Estimates from a network trained on simulations for possibly hypothetical materials (not first-principles results).

monoclinic Sr<sub>3</sub>Ni<sub>2</sub>F<sub>2</sub> (C2/m); ML-r2SCAN+rVV10; ħω_p: 2.15 eV
glassy Ge<sub>14</sub>Si<sub>43</sub>Te<sub>43</sub>; ML-r²SCAN (remark: a learned potential made the glass); static dielectric constant: 15.0
hexagonal Zr<sub>2</sub>NSe (P6<sub>3</sub>/mmc), (0001) face; ML-r2SCAN+rVV10; electron work function: 5.03 eV
orthorhombic CuCr<sub>2</sub>O<sub>4</sub> (Pnma), O<sub>i</sub> defect, optimal growth conditions for forming the defect; ML-r2SCAN with HSE06 band edges (remark: further charges may be stable); energy of defect formation with the Fermi level at the gap centre: 3.03 eV
triclinic C<sub>18</sub>H<sub>16</sub>N<sub>2</sub>O (P-1); ML-r2SCAN+rVV10; conduction-band effective mass: 6.2 m_0
ZnIr3 (R-3m), (01-12) surface; ML-r²SCAN; surface energy γ: 2.08 J/m2
film of largely disordered Al<sub>3</sub>Hf on a-HfSiO<sub>4</sub>; ML-r²SCAN (remark: a learned potential made the glass; this method failed a lab check); EWF: 3.88 eV
CuPd(110) on YF3(010) (β-YF3 structure); ML-r2SCAN+rVV10 with HSE06 band edges; electron injection barrier: 4.15 eV
glassy Al<sub>0.52</sub>Hf<sub>0.48</sub>O<sub>1.491</sub>N<sub>0.166</sub>; ML-r2SCAN+rVV10 (remark: a learned potential made the glass); per-atom formation energy: -3.26 eV/atom
Sr3HoBeB5O13 (R-3); ML-r²SCAN; ε<sub>inf</sub>: 2.90
tetragonal FeCuAl<sub>4</sub> (I4/mmm); ML-r²SCAN; resistivity ρ at 300 K: 20.6 micro-ohm cm
monoclinic AuV<sub>2</sub>(PO<sub>4</sub>)<sub>3</sub> (C2); ML-r2SCAN+U (remark: without LO-TO splitting); highest optical phonon frequency at Γ: 1212 1/cm